## SrMgCl₄(001) slab (I4₁/a, tetragonal), from the bulk band edges
ML-DFT-r2SCAN results
ionization energy: 8.27 eV